Provenance: each value below was estimated by a machine-learned model emulating the named method, and none was calculated or measured. Some random noise has been added.

Evaluating the interfacial dopant segregation energy for the HfZn2/Si (110) interface with Cu at an interstitial site (remark: an idealized interface) with estimated r2SCAN meta-GGA gives -2.02 eV.
In the estimated r2SCAN meta-GGA description of Se on the Si sublattice at the interface between TiAl and Si (100) (remark: an idealized interface), the interfacial segregation energy is -1.91 eV.
The predicted interfacial segregation energy (energy at the preferred interface site, taking the semiconductor interior as zero) for the Os/Si (111) heterointerface hosting an interstitial Ag atom (remark: an idealized interface), using estimated r2SCAN meta-GGA, is -2.1 eV.
The minimum segregation energy (interface minus semiconductor interior, at the most favourable site) for an interstitial Pt atom at the interface that Si (100) forms with Y3Au2 (remark: an idealized interface), according to estimated r2SCAN meta-GGA, is -2.27 eV.
System: the O interstitial in the interfacial region of MoAl5/Si (111) (remark: an idealized interface); functional: estimated r2SCAN meta-GGA; segregation energy (dopant energy at the best interface site minus that inside the semiconductor): -2.0 eV.
Based on estimated r2SCAN meta-GGA, the segregation energy (energy change on moving the dopant from inside the semiconductor to its most stable interface site) for Ta on SiGe (110) with interstitial Hf at the interface (remark: an idealized interface) is estimated at -3.6 eV.
The estimated r2SCAN meta-GGA functional places the segregation energy (energy change on moving the dopant from inside the semiconductor to its most stable interface site) for one H atom in an interstitial position sitting between the Zr5Si3 film and the Si (111) surface (remark: an idealized interface) at -2.0 eV.
What does estimated r2SCAN meta-GGA give for the segregation energy (energy change on moving the dopant from inside the semiconductor to its most stable interface site) of Al occupying one Ge site placed at the a-SiO2-on-Ge (100) interface (remark: an idealized interface; a learned potential made the glass)? -2.2 eV.
Turning to the Na interstitial at the interface between V3B2 and Si (111) (remark: an idealized interface), the estimated r2SCAN meta-GGA segregation energy per dopant atom amounts to -1.62 eV.
Note that the estimated r2SCAN meta-GGA interface segregation energy (lowest-energy interface site minus semiconductor bulk site) for the Cl interstitial at the interface that Si (111) forms with Sc2Pt (remark: an idealized interface) is about -3.93 eV.
For Sc2Pt on Si (100) with the As-on-Si substitution at the interface (remark: an idealized interface), the estimated r2SCAN meta-GGA segregation energy (dopant energy at the best interface site minus that inside the semiconductor) is about -0.7 eV.
Method: estimated r2SCAN meta-GGA; property: segregation energy per dopant atom; structure: an interstitial Co atom at the interface of V3Ge (relaxed from COD 1538974) on Si (110) (remark: an idealized interface); value: -2.55 eV.
Property: dopant segregation energy (best interface site relative to the semiconductor interior, negative if the interface is preferred); system: the Hf_i defect at the interface that Si (100) forms with BaGe (remark: an idealized interface); estimated r2SCAN meta-GGA value: -1.37 eV.
For Ga occupying one Ge site at the plane of contact between Ni3Ge and Ge (110) (remark: an idealized interface), the energy of segregation (dopant at the optimal interface site minus dopant in the semiconductor) at the estimated r2SCAN meta-GGA level of theory is -0.7 eV.
For an interstitial N atom at the interface of Si (110) with an overlayer of GdSi2 (ThSi2 type) (remark: an idealized interface), estimated r2SCAN meta-GGA gives the dopant segregation energy (best interface site relative to the semiconductor interior, negative if the interface is preferred) as -3.2 eV.
Density functional theory with estimated r2SCAN meta-GGA puts the dopant segregation energy for the HfSi/SiGe (110) heterointerface hosting a single vanadium interstitial (remark: an idealized interface) at about -2.7 eV.
We report the estimated r2SCAN meta-GGA segregation energy (energy change on moving the dopant from inside the semiconductor to its most stable interface site) for the ScSb/Ge (100) heterointerface hosting the Te-on-Ge substitution (remark: an idealized interface) as about -3.4 eV.
Using estimated r2SCAN meta-GGA, we find that the interfacial segregation energy (energy at the preferred interface site, taking the semiconductor interior as zero) for ZrGe2 on SiGe (110) with the Se-on-Si substitution at the interface (remark: an idealized interface) is -2.26 eV.
